In0.125Ga0.875As0.8125P0.1875/In0.3125Ga0.6875As0.3125P0.6875 on Al0.25Ga0.75As(001) was studied in ML-HSE06 + SOC (remark: this method failed a lab check), where its hole barrier from the first layer into the second equals 0.22 eV.